These calculated values have been blurred a little, so none is exact.

Note on N_O–N_O in rhombohedral lanthanum aluminate (#167): metastable transition level ε(0/-) measured down from the CBM with approximate HSE is about 3.07 eV.
If approximate HSE is used for O_C–Hᵢ in 4H-silicon carbide, the resulting metastable transition level ε(3+/2+) measured down from the CBM is about 2.13 eV.
Q: What is the approximate HSE metastable transition level ε(0/-) measured down from the CBM for B_Si–Mg_Si in β-silicon nitride? A: 5.05 eV.
As for Zr_Sc–Hᵢ in cubic scandium oxide (#206), the metastable transition level ε(+/0) measured down from the CBM with approximate HSE comes out at 4.31 eV.
Modelling F_O–Va_O in alpha-tin monoxide with approximate HSE, one finds that the metastable transition level ε(2+/+) measured down from the CBM is 0.83 eV.
Result for Be on Ga's site next to a vacancy of As in zinc-blende GaAs (F-43m), approximate HSE level, metastable transition level ε(+/0) measured down from the CBM: 1.07 eV.
Approximate HSE metastable transition level ε(3+/2+) measured down from the CBM for S_O–Cuᵢ in monoclinic hafnium oxide (#14) (remark: a level of S_O–Cu_i may be missing): about 5.4 eV.
